Surrogate-model predictions

Task: estimate the estimated r²SCAN+rVV10 result for P4/mmm PdHg(111) on Pm-3m SrZrO3(110) (remark: this method failed a lab check: work of separation).
Answer: work of separation 0.94 J/m²

Q: What does estimated r²SCAN+rVV10 give for Cu6Sn5(100)/LaSb5O12(10-14) (remark: this method failed a lab check: work of separation)?
A: The work of separation is 1.64 J/m².

Q: What does estimated r²SCAN+rVV10 give for Sb2S3(100)/LaRhO3(100)?
A: The work of separation is 1.05 J/m².

Q: What does estimated r²SCAN+rVV10 give for PrMg(111)/W5Si3(110)?
A: The work of separation is 3.02 J/m².

Q: What does estimated r²SCAN+rVV10 give for LaGa2(0001)/MgBr2(0001) (remark: this method failed a lab check: work of separation)?
A: The work of separation is 0.56 J/m².

Task: estimate the estimated r²SCAN+rVV10 result for a Zr(0001) coating on IrSi(011) (remark: this method has passed no lab check, and failed one on pairs that react).
Answer: work of separation 4.42 J/m²

Task: estimate the estimated r²SCAN+rVV10 result for Ag(111)/RbDyS2(0001) (remark: this method failed a lab check: work of separation).
Answer: work of separation 0.29 J/m²

Q: What does estimated r²SCAN+rVV10 give for Pnma IrGe(001) on I41/amd TiO2(112) (remark: this method failed a lab check: work of separation)?
A: The work of separation is 0.85 J/m².

Task: estimate the estimated r²SCAN+rVV10 result for a Pb(111) coating on NbN(001) (remark: this method has passed no lab check, and failed one on pairs that react).
Answer: work of separation 1.04 J/m²

Q: What does estimated r²SCAN+rVV10 give for a Pt(001) coating on Ta-terminated ε-TaN-type TaN(0001) (remark: this method has passed no lab check, and failed one on pairs that react)?
A: The work of separation is 6.44 J/m².

Task: estimate the estimated r²SCAN+rVV10 result for La2SiO5(010)/Nb2O5(001).
Answer: work of separation 1.46 J/m²

Q: What does estimated r²SCAN+rVV10 give for CdTe(100)/CoF2(110)?
A: The work of separation is 0.49 J/m².

Q: What does estimated r²SCAN+rVV10 give for Co2MnAl(111)/Sr2NI(0001) (remark: this method failed a lab check: work of separation)?
A: The work of separation is 0.63 J/m².

Q: What does estimated r²SCAN+rVV10 give for CaMoO4(001)/NiSi3P4(100)?
A: The work of separation is 0.38 J/m².

Task: estimate the estimated r²SCAN+rVV10 result for CuInSe2(101)/hexagonal MoS2(0001).
Answer: work of separation 0.23 J/m²

Task: estimate the estimated r²SCAN+rVV10 result for SiO2(001) [P41212]/AlGaN2(010) [wurtzite (10-10)].
Answer: work of separation 1.56 J/m²

Task: estimate the estimated r²SCAN+rVV10 result for NiSi2(111)/ScAlN2(110) [wurtzite (10-10)] (remark: this method failed a lab check: work of separation).
Answer: work of separation 1.84 J/m²

Task: estimate the estimated r²SCAN+rVV10 result for Ti2O(0001)/W2C(010).
Answer: work of separation 5.6 J/m²

Task: estimate the estimated r²SCAN+rVV10 result for P-62m TaN(10-11) on R-3c Ga2O3(01-12) (remark: this method failed a lab check: work of separation).
Answer: work of separation 2.29 J/m²

Q: What does estimated r²SCAN+rVV10 give for Sb2Te2Se(0001)/monoclinic HfZrO4(001) [ferroelectric hafnia (100)]?
A: The work of separation is 0.36 J/m².

Task: estimate the estimated r²SCAN+rVV10 result for ZrAl3(001)/CrB(111).
Answer: work of separation 3.6 J/m²

Task: estimate the estimated r²SCAN+rVV10 result for YCu5(10-10)/ScSe(100).
Answer: work of separation 1.42 J/m²

Task: estimate the estimated r²SCAN+rVV10 result for Be(0001)/ε-GaSe(0001) (remark: this method failed a lab check: work of separation).
Answer: work of separation 0.34 J/m²

Task: estimate the estimated r²SCAN+rVV10 result for C2/m NbTe2(20-1) on Cmc21 Si2N2O(100) (remark: this method failed a lab check: work of separation).
Answer: work of separation 0.67 J/m²